Estimates, from a fitted model

For each compound: ML-estimated shear modulus [gigapascals]; ML-estimated maximum zone-centre phonon frequency [cm⁻¹]
Ce₃BiHO₈ 46.2 1296
Ti₂GaS 69 418
ScAlB 90 633
Eu0.08K0.92In5.67 12.3 162
MoFePt 115 251
Nd2Ta4Sn2O17 74 874
W₀.₀₁Nb₀.₉₉ 35.6 211
Nb3InCuHg 68 275
Hg₂Ir 33.8 172
NdCd₂ 26.5 139
CuBr₀.₇₇₆Cl₀.₁₉₄ 10.9 180
BaAl₂Dy₂O₇ 96 756
LaCrPt₃ 56 235
Sr2Ru0.85Si0.15O4 61 764
Ca₀.₉₉Sr₀.₀₁CO₃ 34.2 1524
Ca4CuF10 41.6 490